Within ML-r2SCAN+rVV10, C8H6Cl2LiBr2O5 (P-1, no. 2) is found to have a heat of formation of -0.52 eV atom⁻¹.
crystalline MoScC2 on an a-Al2O3 substrate, with 2 interfacial O atoms per nm² was studied in ML-DFT-r2SCAN (remark: a learned potential made the glass), where its unrelaxed work of separation equals 2.99 J m-2.
Within ML-r2SCAN+rVV10 with HSE06 band edges, trigonal GaAsO4(0001) contacted by tetragonal TaP(001) (remark: this method failed a lab check) is found to have a Schottky barrier height for electrons of 0.40 eV.
In2GeSb2S9 (C222_1, no. 20) (for T = 300 K) was studied in ML-r2SCAN+rVV10, where its isotopically pure lattice thermal conductivity equals 0.98 W/(m·K).
Hydrogen at an interstitial site (H_i) in Sr4Cu2O7 (P2_1/c, no. 14) was studied in ML-DFT-HSE06 (remark: further charges may be stable), where its (+/0) charge transition level above the VBM equals 1.15 eV.
Within ML-DFT-r2SCAN, NbCo2B2 (I4/mmm, no. 139) is found to have a heat of formation of -0.50 eV atom⁻¹.
Migration of the zinc interstitial in Zn2TeTa2O8 (C2/c, no. 15) (ion charge: 2, path: the easiest) was studied in ML-HSE06 on a learned potential's paths, where its migration energy ΔE_m equals 0.82 eV.
Within ML-r2SCAN+rVV10 with HSE06 band edges, a ferroelectric orthorhombic ZrO2(110)/cubic LiBr(100) junction is found to have a valence band offset ΔE_v (positive if lower in LiBr) of -0.92 eV.
A dilute Ga dopant in α-W was studied in ML-DFT-r2SCAN, where its solution energy relative to the elemental solute equals 0.75 eV.
crystalline V3ZrN4 on an a-Al2O3 substrate, with 4.5 interfacial O atoms per nm² was studied in ML-DFT-r2SCAN (remark: a learned potential made the glass; this method failed a lab check), where its EWF equals 5.19 eV.
amorphous Ta55Mg32N13 oxide was studied in ML-r2SCAN with HSE06's shift (remark: a learned potential made the glass; this method failed a lab check), where its predicted Tauc-plot optical bandgap equals 4.58 eV.
the YGeSe (001) surface (P4/nmm, no. 129) was studied in an ML model of the study of adsorption in HSE06+D4 (starting from r2SCAN's structures), where its adsorption energy ΔE_H calculated with HSE06+D4 equals 0.47 eV.
single-layer WSi2N4/Nb(110) was studied in ML-r2SCAN+rVV10 with HSE06 band edges (remark: this method failed a lab check), where its Schottky barrier height for electrons equals 0.53 eV.
Within ML-r2SCAN+U, a neutral oxygen vacancy (Vac_O) in Y6Ti3V2Ir9O30 (Pm, no. 6) (O-rich chemical potentials) is found to have an E_form of 3.69 eV.
Within ML-r2SCAN+rVV10, Re(0001) on Y2O3(110) (remark: this method failed a lab check) is found to have a work of separation of 1.46 J m-2.
Within ML-DFT-r2SCAN, Ta6Be2In3F37 (Ibam, no. 72) is found to have a shear modulus μ of 9.3 GPa.
Within ML-r2SCAN with HSE06 band edges, Pb on Bi's site in Ba2LaBiO6 (C2/m) (remark: further charges may be stable) is found to have a (0/-) charge transition level above the VBM of 1.08 eV.
the YIn3N4 (111) surface (Cm, no. 8) was studied in ML-r2SCAN+rVV10, where its E_vac − E_VBM equals 4.60 eV.
amorphous Fe86Mg9Hf5 oxide was studied in ML-r2SCAN+rVV10 (remark: a learned potential made the glass), where its mass density equals 5.39 g/cm3.
HfPt3 on ZnO(000-1) was studied in ML-r2SCAN with HSE06 band edges (remark: this method failed a lab check), where its Schottky barrier height for electrons equals 0.55 eV.
LuMn2In3Co2O12 (C2, no. 5) was studied in ML-r2SCAN+U, where its B_0 equals 186 GPa.
I-42d ZnGeAs2(101) on F-43m CdSe(110) was studied in ML-r2SCAN+rVV10 with HSE06 band edges, where its valence band offset ΔE_v (positive if lower in CdSe) equals 1.00 eV.
Within ML-r2SCAN and r2SCAN+rVV10, ZnBeSe2 (Pca21) is found to have an ε_s of 8.6.
UPt7Zn2 (P4_332, no. 212) was studied in ML-DFT-r2SCAN, where its free-carrier plasma frequency equals 2.57 eV.